Surrogate-model predictions

Compound & Space group & System & Functional & Remark & Result \\
\hline
4H-SiC & - & Cl_C-N_C complex & estimated HSE06 & shallow levels aren't counted & 0/-1 charge-state transition energy above the VBM 3.11 eV \\
quartz-type GeO2 & - & F_O substitution paired with lithium on the germanium site & ML-estimated HSE06 & - & energy released by the reaction F_O(+1) + Li_Ge(-1) → F_O–Li_Ge(0) 2.49 eV \\
polar orthorhombic HfO2 & - & Ba substituting for Hf immediately neighbouring one S atom in place of a host O atom & ML-estimated HSE06 & shallow levels aren't counted & transition level above valence band (+4/+2) 1.61 eV \\
diamond & - & Sc substituting for C in the first coordination shell of one Ag atom in place of a host C atom & estimated HSE06 & - & binding energy of the -1 complex 5.24 eV \\
m-ZrO2 & - & substitutional C on the Zr site adjacent to the Ga-on-Zr substitution & ML-estimated HSE06 & - & binding energy of the +3 complex 1.15 eV \\
zinc-blende InP & - & Ca on In's site next to Li on In's site & ML-HSE06 & - & binding energy (positive if they attract) (Fermi level at the conduction band's bottom) -0.57 eV \\
HfZrO4 & Pc & Na on Hf's site next to W on Hf's site, an ordered alloy & estimated HSE06 & shallow levels aren't counted & +1/-1 level relative to the VBM 1.21 eV \\
α-Al2O3 & - & complex of Li replacing an Al atom and a K atom at an interstitial site & ML-predicted HSE06 & shallow levels aren't counted & energy of the +1/0 transition above the valence band top 0.99 eV \\
B1 MgO & - & substitutional Y on the Mg site with Zr on the Mg sublattice as its nearest neighbour & surrogate HSE06 & - & charge-conserving binding energy for Y_Mg(+1) + Zr_Mg(+1) → Y_Mg–Zr_Mg(+2) -0.34 eV \\
2H-tungsten diselenide & - & vanadium interstitial adjacent to an Ag atom occupying a W lattice site & ML-HSE06 hybrid DFT & shallow levels aren't counted & acceptor level (0/1-) above E_v 0.76 eV \\
diamond cubic Si & Fd-3m & Sb_Si-Zn_Si complex & surrogate HSE06 & - & binding energy (positive if they attract) (Fermi level at the valence band's top) 0.54 eV \\
wurtzite GaN & - & P-on-Ga substitution next to one F atom in an interstitial position & ML-estimated HSE06 & shallow levels aren't counted & position of the +1/-1 level above the VBM 3.17 eV \\
A-type La2O3 & - & Be on La's site next to Nb on La's site & ML-HSE06 & shallow levels aren't counted & thermodynamic charge transition level (0/-1) from the valence band 3.97 eV \\
hafnon, HfSiO4 & - & As on the Si site paired with Cu in place of one Hf atom & ML-predicted HSE06 & - & binding energy associated with As_Si(+1) + Cu_Hf(0) → As_Si–Cu_Hf(+1) 0.39 eV \\
AlAs & F-43m & Sb migration by the interstitial mechanism, zinc-blende, charge -1 & ML-predicted r2SCAN & - & diffusion barrier 1.05 eV \\
zinc-blende GaP & F-43m & In in place of one Ga atom next to a Si atom occupying a Ga site & ML-estimated HSE06 & - & pair binding energy at total charge +1 0.05 eV \\
β-Si3N4 & - & single Cr interstitial and Y substituting for Si side by side & ML-predicted HSE06 & - & charge-conserving binding energy for Y_Si(-1) + Cr_i(+2) → Y_Si–Cr_i(+1) 1.91 eV \\
wurtzite AlN & P63mc & complex of B in place of one Al atom and Cd replacing an Al atom & ML-estimated HSE06 & - & binding energy (attraction positive) for B_Al(0) + Cd_Al(-1) → B_Al–Cd_Al(-1) 0.26 eV \\
bixbyite In2O3 & - & Ti_In-N_i pair & ML-predicted HSE06 & - & association energy for Ti_In(+1) + N_i(-1) → Ti_In–N_i(0) 1.1 eV \\
orthorhombic YF3 & - & +1 state of W on interstitial sites & estimated r2SCAN & - & migration barrier 1.48 eV \\
Sc2O3 & Ia-3 & F migration by the vacancy mechanism, bixbyite, on O's site, paired with a vacancy of O, charge +1 & surrogate HSE06 & - & long-range migration barrier 2.37 eV \\
β-Ga2O3 & - & Cu atom at an interstitial site beside S at an O site & surrogate HSE06 & shallow levels aren't counted & ε(+2/+1) referenced to the valence band edge 1.87 eV \\
InGaZnO4 & P2/m & As-on-In substitution paired with the W_In substitutional defect at nearest-neighbour distance, an ordered alloy & estimated HSE06 & shallow levels aren't counted & +3/+2 thermodynamic level (from VBM) 2.19 eV \\
cubic BN & - & complex of Zr at a B site and a K interstitial & surrogate HSE06 & - & equilibrium binding energy at the valence band's top -0.38 eV \\